Machine-learning estimates

ML-r2SCAN meta-GGA predicts that Au$_3$Pd$_4$GaO$_{12}$ (No. 204) has a Drude plasma frequency of 2.54 eV.

ML-r2SCAN+U and HSE06 gives NaAg2Sb3O6 (P1) an ε$_s$ of 11.0.